TaLa3 (space group Fm-3m), (110) surface by ML-r2SCAN → work function 2.96 eV
YAsSe (space group #62) by ML-r2SCAN+rVV10 → estimated band gap 0.00 eV
a-Ga0.79Al0.21O1.5 by an ML model of a learned potential → density 4.03 g/cm³
orthorhombic PbO (100)/trigonal Se (10-10) interface by ML-r2SCAN+rVV10 with HSE06 band edges → valence offset (film less substrate) -0.29 eV
YNi4P3 (space group #36) by ML-r2SCAN → shear modulus 72 GPa
cubic Ca (111) on top of cubic SrF2 (111) by ML-r2SCAN+rVV10 with HSE06 band edges (remark: this method failed a lab check) → electron barrier 1.12 eV
TiHo4N3 (space group #194), (20-21) face by ML-r2SCAN → work function 2.94 eV
K2In2B2As4O16(OH)2 (space group #2), (111) face, from the bulk band edges by ML-r2SCAN → ionization potential 7.67 eV
Ag2InAlSe4 (space group I-4), Cr on In's site by ML-DD-RSH-CAM (remark: further charges may be stable) → transition level above valence band (0/-1) 1.01 eV
Zn75In4Cr25N104 (space group #1) by ML-r2SCAN → energy of formation -0.27 eV per atom
MgS/InGaP (In fraction 0.6875) heterojunction on a (001) Si0.25Ge0.75 substrate by ML-HSE06 + spin-orbit coupling (remark: this method failed a lab check) → hole barrier from the first layer into the second -2.13 eV
amorphous Ge43Y25Si18Zr14 oxide by ML-r2SCAN with HSE06's shift (remark: a learned potential made the glass; this method failed a lab check) → estimated Tauc gap 5.28 eV
K2AgSb (space group Cmcm) by ML-HSE06 → electronic permittivity 6.33
GaP3N6 (space group Pna21), (120) surface by ML-r2SCAN+rVV10 → ionization potential 6.14 eV
β-Al1.5In0.5O3/β-Al0.5Ga1.5O3 on β-Ga2O3(010) by an ML model of a dielectric-dependent hybrid + spin-orbit coupling (remark: this method failed a lab check) → hole barrier from the first layer into the second -0.32 eV
a-Zr0.9Hf0.1O2–monolayer WS2 interface by ML-r2SCAN with hybrid band edges (remark: a learned potential made the glass; this method failed a lab check) → electron barrier 1.45 eV
Mg2NiNb2O8 (space group C2/c) by ML-r2SCAN+U → mean electron mass 4.7 electron masses
Zr2NiZn3 (space group #166), (11-20) face by ML-r2SCAN → work function 4.16 eV
SiGe (Ge fraction 0.71875)/Ge heterojunction on a (001) GaAs substrate by ML-HSE06 + spin-orbit coupling (remark: this method failed a lab check) → hole barrier from the first layer into the second -0.22 eV
rhombohedral dysprosium oxyfluoride, Sr_Dy center, at the defect's most favorable μ limit by ML-r2SCAN with HSE06 band edges (remark: further charges may be stable) → formation energy with Fermi level in mid gap -0.11 eV
tetragonal BaTiO3 (110)/cubic PbTe (100) interface by ML-r2SCAN+rVV10 with HSE06 band edges → valence offset (film less substrate) -2.79 eV
Ag2Br2F (space group #62) by ML-r2SCAN → energy of formation -0.63 eV per atom
Hf2Co17 (space group #166), (11-20) face by ML-r2SCAN → work function 4.34 eV
silver (Ag) (space group #225), single strontium impurity atom by ML-r2SCAN → heat of solution from its element 0.23 eV
Y3ScTiCoPd (space group #216) by ML-r2SCAN → bulk modulus 70 GPa
ordered Mg0.75Zn0.25O (space group #65), evaluated at temperature T = 300 K by ML-r2SCAN → isotopically pure lattice thermal conductivity 18.3 W/(m K)
Cu3GeFe2O8 (space group #166) by ML-r2SCAN+U → estimated band gap 1.10 eV
Sn in Al at 550 K by ML-r2SCAN → free energy of segregation to grain boundaries -0.67 eV
Hf2Bi2SbP (space group P6/mmm) by ML-PBEsol → resistivity at 300 K 38.5 μΩ cm
Sr4YTi5O15 (space group C2/m) by ML-r2SCAN → estimated band gap 0.00 eV
amorphous P52Si48 oxide by ML-r2SCAN with HSE06's shift (remark: a learned potential made the glass; this method failed a lab check) → estimated Tauc gap 7.63 eV
ZnAs11 (space group #8) by ML-r2SCAN+rVV10 → energy of formation 0.00 eV per atom